We used a machine-learned model to estimate what the named method would give for every value below; these are not calculations or measurements. Some random noise has been added.

The short answer is that the estimated HSE06 trap binding energy (last interstitial only, all species neutral, positive if trapped) for the Ni interstitial trapped by a single GeV defect in Si is about 3.9 eV.
For the binding energy (cost of moving the two defects far apart, all species neutral) of a defect pair in GaP (F-43m) with Ag substituting for Ga next to S at an interstitial site, estimated HSE06 yields 1.0 eV.
Density functional theory with estimated r2SCAN puts the interfacial segregation energy for an interface between Ti3Rh5 (relaxed from COD 1523696) and Si(110) containing the Mo_i defect (remark: an idealized interface) at -2.6 eV.
Within the estimated r2SCAN approximation, the segregation energy per atom (most stable interface position minus a position inside the semiconductor) for the Bi-on-Si substitution at the junction of CuAl and Si(001) (remark: an idealized interface) takes the value about -1.4 eV.
The segregation energy (minimum dopant energy over interface sites minus its energy within the semiconductor) obtained with estimated r2SCAN for an interstitial C atom at the plane of contact between MoAl5 (relaxed from COD 1522874) and Ge(111) (remark: an idealized interface) is about -2.65 eV.
With estimated r2SCAN, the relaxed interfacial work of separation for Sb(0001) on CoSi2(111) (fluorite structure) with 9.1 Cl atoms per square nanometre trapped beneath the film (remark: not checked against measurements) is about 0.00 J/m².
Here the bulk-to-interface transfer energy (dopant energy at the best interface site minus that in the semiconductor) for interstitial Fe at the GdSi/Si(110) interface (remark: an idealized interface) is given by estimated r2SCAN as -2.6 eV.
Result for RuAl(110)/LaAlO3(10-14) (rhombohedral perovskite structure) with H at a coverage of 3/4 ML between film and substrate (remark: not checked against measurements), estimated r2SCAN level, impurity-modified work of separation: about 1.3 J/m².
[estimated HSE06] The neutral binding energy (referenced to the two isolated neutral defects, positive if pairing is favoured) for the first-neighbour pair formed by an interstitial B atom and Ga occupying one Si site in SiGe (F-43m) is 1.2 eV.
For the Ag interstitial added to the dopant-decorated vacancy C4V in germanium, the estimated HSE06 neutral-interstitial binding energy is 3.28 eV.
The estimated HSE06 functional places the interstitial trapping energy for an interstitial Na atom trapped by a monovacancy with four S substituted in its first shell in Ge (Fd-3m) (remark: all defects neutral) at 2.4 eV.
